Estimates for ideal, clean interfaces

surrogate r2SCAN+rVV10 predicts that the Co(0001)/TaN-ended Ta$_{2}$N(10$\bar{1}$1) interface (remark: this method has passed no lab check, and failed one on pairs that react) has a work of separation of 3.18 J/m². surrogate r2SCAN+rVV10 predicts that orthorhombic MoGe$_{2}$(101) on top of trigonal Ge$_{2}$As$_{2}$Te$_{5}$(0001) (remark: this method failed a lab check: work of separation) has a work of separation of 1.1 J/m².